ML estimates.

| Crystal | Space group | Theory | Remark | Predicted E_gap [eV] |
|---|---|---|---|---|
| Mn2H2AgClN2S2 | P212121 | ML-r2SCAN+rVV10 | - | 1.78 |
| monoclinic CuIrZr2 | P2_1/m | ML-DFT (r2SCAN) | - | 0.00 |
| orthorhombic InCaAs | Pnma | ML-r2SCAN+rVV10 | - | 0.00 |
| tetragonal WBaS4 | I4_1/acd | ML-r2SCAN+rVV10 | - | 2.11 |
| tetragonal ReLa3SrSi5O18 | P-42m | ML-DFT (r2SCAN) | - | 1.09 |
| trigonal Sn2Ag2Ca3P4 | P-3m1 | ML-r2SCAN+rVV10 | - | 0.00 |
| trigonal Ag14Mg3Y2AcCl24 | P31m | ML-r2SCAN+D4 | - | 0.00 |
| cubic Zn3Mn9Se4S8 | P-43m | ML-r2SCAN+rVV10 | - | 1.91 |
| Nd8SnTa3O21 | C2 | ML-r2SCANh | 4f levels left out | 2.43 |
| tetragonal BiIn2Sr2Rb2Te11 | P-4m2 | ML-r2SCAN+rVV10 | - | 0.00 |
| CaLa2N | P-3m1 | ML-r2SCAN+rVV10 | - | 0.00 |
| Pt6GaGe | I-42m | ML-DFT (r2SCAN) | - | 0.00 |
| rhombohedral Mo4SiSe8 | R3c | ML-r2SCAN+rVV10 | - | 0.55 |
| triclinic Cu7As2Au | P1 | ML-DFT (r2SCAN) | - | 0.00 |
| Y2MgO4 | I4/mmm | ML-DFT (r2SCAN) | - | 2.69 |
| monoclinic MnNiTlSe3 | P2_1/m | ML-r2SCAN+D4 | - | 0.00 |